Estimates, from a fitted model

Columns: ML-estimated band gap [eV]; ML-estimated formation enthalpy [eV/atom]; ML-estimated Debye temperature [kelvins]; ML-estimated isotropic shear modulus [GPa]
Ba3Nb2Zn0.99Co0.01O9 3.56 -3.06 390 69
GaAs0.08Sb0.92 0.66 -0.23 280 34
EuP2BiO8 2.93 -2.66 380 46
P4/ncc K2CdSi2S6 3.26 -1.13 230 13
Rb0.97Cs0.03I 5.89 -1.71 110 5.0
ZrSe2S6 1.81 -0.62 210 12
SbGa6As5 1.00 -0.37 320 43
Bi2SnSr10Sb2O20 3.12 -2.54 380 51
Sr6TeSe4S 3.49 -2.29 250 29
R3m PbC0.99S0.99F0.99I0.01 2.78 -0.81 180 14
Zn0.2Ni1.8Mo3O8 1.70 -1.77 440 60
Ca0.1Sr0.9Cl2 7.35 -2.86 240 14
Mo0.99Bi0.01O3 2.87 -1.92 400 40
In1.92Zn0.08O3 3.56 -1.90 420 62
ZnP2N4 4.50 -0.60 730 110
Pmn21 CrCa3N4 1.80 -1.07 460 42